Approximate values from a learned model for known or invented materials:

crystal  method  remark  predicted Tauc gap [eV]
amorphous (Al0.57Sc0.43)2O3  ML-r2SCAN with HSE06's shift  a learned potential made the glass; this method failed a lab check  5.8